Machine-learning estimates, not calculations

Task: estimate the ML-r2SCAN+rVV10 result for the NaI (110) [Fm-3m]/CuAlSe₂ (110) [I-42d] interface.
Answer: work of separation 0.38 J/m²

Q: What does ML-r2SCAN+rVV10 give for the MoGe₂ (001) [Pnma]/SrIn₂P₂ (0001) [P6₃/mmc] interface (remark: this method failed a lab check: work of separation)?
A: The work of separation is 1.99 J/m².

Q: What does ML-r2SCAN+rVV10 give for Pm-3m MgAu(110) on R-3m SrCN2(01-12) (remark: this method failed a lab check: work of separation)?
A: The work of separation is 0.75 J/m².

Q: What does ML-r2SCAN+rVV10 give for P-3m1 TiSe2(0001) on P4/mmm FePt(101)?
A: The work of separation is 1.03 J/m².

Task: estimate the ML-r2SCAN+rVV10 result for the BaPdS₂ (110) [Cmcm]/CuAlSe₂ (101) [I-42d] interface.
Answer: work of separation 0.59 J/m²

Q: What does ML-r2SCAN+rVV10 give for the RuS₂ (100) [Pa-3]/SrHfO₃ (010) [Pnma] interface?
A: The work of separation is 1.1 J/m².

Task: estimate the ML-r2SCAN+rVV10 result for the TaB₂ (10-11) [P6/mmm]/Pm (0001) [P6₃/mmc] interface.
Answer: work of separation 2.96 J/m²

Task: estimate the ML-r2SCAN+rVV10 result for the CuAlS₂ (110) [I-42d]/HfPdSn (100) [F-43m] interface.
Answer: work of separation 1.35 J/m²

Q: What does ML-r2SCAN+rVV10 give for the VH₂ (110) [Fm-3m]/PdSe₂ (001) [Pbca] interface (remark: this method failed a lab check: work of separation)?
A: The work of separation is 1.33 J/m².

Task: estimate the ML-r2SCAN+rVV10 result for the NaRhO₂ (10-14) [R-3m]/SiO₂ (001) [P4₁2₁2] interface.
Answer: work of separation 1.64 J/m²

Q: What does ML-r2SCAN+rVV10 give for the SrMg₂Sb₂ (0001) [P-3m1]/RbHoSe₂ (0001) [R-3m] interface?
A: The work of separation is 0.23 J/m².

Task: estimate the ML-r2SCAN+rVV10 result for the Pd₃Sn (111) [Pm-3m]/TaNi₃ (001) [Pmmn] interface.
Answer: work of separation 3.61 J/m²

Task: estimate the ML-r2SCAN+rVV10 result for the RuSb₂ (010) [Pnnm]/Ba₂ZnAs₂ (110) [Ibam] interface.
Answer: work of separation 0.72 J/m²

Task: estimate the ML-r2SCAN+rVV10 result for Fm-3m Ag(100) on Im-3m Cs(100).
Answer: work of separation 0.78 J/m²

Task: estimate the ML-r2SCAN+rVV10 result for the Cu₆Sn₅ (110) [C2/c]/TaNi₃ (001) [Pmmn] interface.
Answer: work of separation 3.22 J/m²

Q: What does ML-r2SCAN+rVV10 give for the ZrNi₃ (10-10) [P6₃/mmc]/SrWO₄ (101) [I4₁/a] interface (remark: this method failed a lab check: work of separation)?
A: The work of separation is 1.01 J/m².

Task: estimate the ML-r2SCAN+rVV10 result for C2/m HgCdO2(010) on P63/mmc LiNbO2(0001).
Answer: work of separation 1.21 J/m²

Q: What does ML-r2SCAN+rVV10 give for the K₂SnCl₆ (110) [Fm-3m]/CuInSe₂ (110) [I-42d] interface?
A: The work of separation is 0.25 J/m².

Q: What does ML-r2SCAN+rVV10 give for the WSi₂ (001) [I4/mmm]/CaCrO₄ (110) [I4₁/amd] interface (remark: this method failed a lab check: work of separation)?
A: The work of separation is 1.76 J/m².

Q: What does ML-r2SCAN+rVV10 give for the Zr (0001) [P6₃/mmc]/AgGaTe₂ (103) [I-42d] interface (remark: this method failed a lab check: work of separation)?
A: The work of separation is 2.34 J/m².

Task: estimate the ML-r2SCAN+rVV10 result for the Ti (10-10) [P6₃/mmc]/Pt (110) [Fm-3m] interface.
Answer: work of separation 6.94 J/m²

Q: What does ML-r2SCAN+rVV10 give for the ScRh₃ (100) [Pm-3m]/MnAs (10-10) [P6₃/mmc] interface?
A: The work of separation is 3.27 J/m².

Task: estimate the ML-r2SCAN+rVV10 result for the CoSi (100) [P2₁3]/Ca₂Sn (100) [Pnma] interface (remark: this method failed a lab check: work of separation).
Answer: work of separation 1.71 J/m²

Q: What does ML-r2SCAN+rVV10 give for the NdZn (100) [Pm-3m]/SrGa₄ (103) [I4/mmm] interface?
A: The work of separation is 1.92 J/m².

Task: estimate the ML-r2SCAN+rVV10 result for CuAu (101)/rock salt-structured TaN (001) (remark: this method has passed no lab check, and failed one on pairs that react).
Answer: work of separation 2.21 J/m²

Q: What does ML-r2SCAN+rVV10 give for the ZrMo₂ (111) [Fd-3m]/Si₂N₂O (100) [Cmc2₁] interface (remark: this method failed a lab check: work of separation)?
A: The work of separation is 3.89 J/m².

Q: What does ML-r2SCAN+rVV10 give for the CuInSe₂ (110) [I-42d]/CaS (100) [Fm-3m] interface?
A: The work of separation is 0.56 J/m².

Task: estimate the ML-r2SCAN+rVV10 result for I4/mmm Sr3Ti2O7(001) on Pnma CaSnO3(010).
Answer: work of separation 2.8 J/m²

Task: estimate the ML-r2SCAN+rVV10 result for Be(0001) on ZrO2(110) (polar orthorhombic hafnia structure) (remark: this method failed a lab check: a work of adhesion's change between two substrates).
Answer: work of separation 1.58 J/m²

Q: What does ML-r2SCAN+rVV10 give for TiN(001) on LaInO3(100) (orthorhombic perovskite structure) (remark: this method failed a lab check: a work of adhesion's change between two substrates)?
A: The work of separation is 1.95 J/m².

Task: estimate the ML-r2SCAN+rVV10 result for Bi (0001)/TiB (101) (remark: this method has passed no lab check, and failed one on pairs that react).
Answer: work of separation 1.54 J/m²

Q: What does ML-r2SCAN+rVV10 give for the TlF (100) [Pbcm]/ZrSe₃ (001) [P2₁/m] interface?
A: The work of separation is 0.29 J/m².